These calculated values have been blurred a little, so none is exact

Compound	Case	Theory	Distance of the -2/-3 level below the conduction band [eV]
monoclinic HfO2	complex of Ba substituting for Hf and a Ta atom occupying a Hf site	approximate HSE06	-0.01